1. K3GdAs2S8 (space group C2/c): ML-r2SCAN+rVV10 mh* 1.53 m0
2. Cu₂VO₄F (space group C2/c, monoclinic), Va_F migration, ion charge: -1, path: the easiest: ML-r2SCAN on a learned potential's paths migration barrier 0.41 eV
3. NbTe₂ (10-1) (C2/m) on top of SrPd₂ (111) (Fd-3m): ML-r2SCAN+rVV10 (remark: this method failed a lab check) work of separation (WoS) 1.43 J m-2
4. Zn in Co at 400 K: ML-DFT (r2SCAN) Gibbs free energy of grain boundary segregation -0.16 eV
5. P63/mmc Ti(10-10) on P42/mnm SnO2(110): ML-r2SCAN+rVV10 with HSE06 band edges (remark: this method failed a lab check) Schottky barrier Φn -0.62 eV
6. Zn₂Ir₄TiMg(1 0 3) surface (space group P4/mmm, tetragonal): ML-DFT (r2SCAN) WF 4.52 eV
7. BaCuH₆C₅O₉ (space group R3, rhombohedral): ML-r2SCAN+rVV10 estimated energy band gap 1.61 eV
8. ZnFe/a-SiO₂ stack: ML-DFT (r2SCAN) (remark: a learned potential made the glass; this method failed a lab check) Φm,eff 3.90 eV
9. SnCuLu₃S₇ (space group P6₃, hexagonal): ML-DFT (r2SCAN) enthalpy of formation -1.57 eV atom⁻¹
10. TlRb₃Se₃ (space group C2/m, monoclinic): ML-hybrid DFT (HSE06) estimated energy band gap 2.24 eV
11. La3Pd3Al8 (space group Immm): ML-DFT (r2SCAN) K0 86 GPa
12. NaIO2(CO3) (space group Pmn21), (110) surface, from the bulk band edges: ML-DFT (r2SCAN) VBM depth below vacuum 7.15 eV
13. a-(SnO₂)₀.₇₉₅(In₂O₃)₀.₁₁₄(Ga₂O₃)₀.₀₉: ML-r2SCAN+rVV10 (remark: a learned potential made the glass) density (d) 6.51 g/cm^3
14. InGd₃La₈O₁₈ (space group Pmc2₁, orthorhombic): ML-DFT (r2SCAN) (remark: without LO-TO splitting) ω_max(Γ) 596 cm-1
15. molybdenum (Mo), manganese dissolved at low concentration: ML-DFT (r2SCAN) enthalpy of solution from the pure element 0.24 eV
16. MgAl2Te4 (space group I-4), Te on Mg's site: ML-DD-RSH-CAM (remark: further charges may be stable) (0/1-) acceptor level above the valence band 1.96 eV
17. Ga (010)/Ti-terminated Ti₂GaC (0001) interface: ML-r2SCAN+rVV10 (remark: this method failed a lab check) interfacial cleavage energy 3.73 J m-2
18. Pnma Ru4Si3(010) on P-4m2 AlInAs2(100) [zincblende (110)]: ML-r2SCAN+rVV10 with HSE06 band edges (remark: this method failed a lab check) Schottky barrier Φn 0.47 eV
19. ZnMg₂Se₂S (space group Cmc2₁, orthorhombic), substitutional Al on the Zn site (AlZn): ML-hybrid DFT (HSE06) (remark: further charges may be stable) (1+/0) donor level above the valence band 3.50 eV
20. Gd₆SeS₄ (space group C2/m, monoclinic): ML-DFT (r2SCAN) enthalpy of formation -2.00 eV atom⁻¹
21. Al₀.₅₆₂₅Ga₀.₄₃₇₅As₀.₂₅Sb₀.₇₅–GaSb heterointerface on a (001) GaSb substrate: ML-HSE06 + SOC (remark: this method failed a lab check) ΔEv (Al₀.₅₆₂₅Ga₀.₄₃₇₅As₀.₂₅Sb₀.₇₅ relative to GaSb) -0.32 eV
22. Rb2VSe3 (space group Fmmm), neutral V vacancy, V-rich: ML-r2SCAN+rVV10 E_f 3.51 eV
23. NiSrF₄ (space group Cmc2₁, orthorhombic), interstitial F diffusion, ion charge: -1, path: the easiest: ML-HSE06 on a learned potential's paths migration barrier 0.11 eV
24. Ta2B on AlN(10-10): ML-r2SCAN with HSE06 band edges (remark: this method failed a lab check) Schottky barrier Φn 2.47 eV